Machine-learning estimates, not calculations

According to ML-HSE06, interstitial N diffusion in SiC (F-43m) (3C, charge +3) has a migration barrier of 2.36 eV.